Output of a DFT surrogate for possibly hypothetical materials (not calculations):

Task: estimate the ML-r²SCAN+rVV10 result for TaN-terminated ε-Fe2N-structured Ta2N(11−21) with a W(110) overlayer (remark: this method failed a lab check).
Answer: separation work 4.92 J m⁻²

Task: estimate the ML-HSE06+SOC result for the interface of In0.5Al0.0625Ga0.4375As with Ga0.6875Al0.3125As, coherently strained to (001)-oriented GaAs (remark: this method failed a lab check).
Answer: barrier height for holes going from In0.5Al0.0625Ga0.4375As to Al0.3125Ga0.6875As 0.32 eV